Estimates for ideal, clean interfaces

P42/nmc HfO2(001) on Pm-3m KZnF3(100) / ML-r2SCAN+rVV10 / ideal work of separation (W_sep) 1.35 J m⁻²
TaS2(0001) (P63/mmc)/YGe3(010) (Cmcm) stack / ML-r2SCAN+rVV10 / ideal work of separation (W_sep) 2.67 J m⁻²
P2/c GdTaO4(001) on F-43m ZnS(100) / ML-r2SCAN+rVV10 / ideal work of separation (W_sep) 1.31 J m⁻²
Im-3m Ta(111) on Pm-3m CsAu(110) / ML-r2SCAN+rVV10 (remark: this method failed a lab check: work of separation) / ideal work of separation (W_sep) 1.6 J m⁻²
I41/amd TiO2(101) on Cmce P(010) / ML-r2SCAN+rVV10 / ideal work of separation (W_sep) 0.32 J m⁻²
P63/mmc Co(0001) on Fm-3m NdTe(100) / ML-r2SCAN+rVV10 / ideal work of separation (W_sep) 2.06 J m⁻²
MoSe2(0001) (P63/mmc)/Cs2TeCl6(111) (Fm-3m) stack / ML-r2SCAN+rVV10 / ideal work of separation (W_sep) 0.24 J m⁻²
Sn(100) deposited on MgB-terminated MgB2(10−14) (aluminium diboride structure) / ML-r2SCAN+rVV10 (remark: this method has passed no lab check, and failed one on pairs that react) / separation work 1.52 J m⁻²
Rh2P(111) (Fm-3m)/YB6(111) (Pm-3m) stack / ML-r2SCAN+rVV10 / ideal work of separation (W_sep) 2.18 J m⁻²
Pm-3m Ca3SnO(110) on I-42d MgGeP2(110) / ML-r2SCAN+rVV10 / ideal work of separation (W_sep) 1.28 J m⁻²
Pm-3m RuAl(100) on P3121 BeF2(10-11) / ML-r2SCAN+rVV10 (remark: this method failed a lab check: work of separation) / ideal work of separation (W_sep) 0.9 J m⁻²
YbPd(110) (Pm-3m)/TiAlN2(001) (P4/mmm) [rock salt (100)] stack / ML-r2SCAN+rVV10 / ideal work of separation (W_sep) 1.76 J m⁻²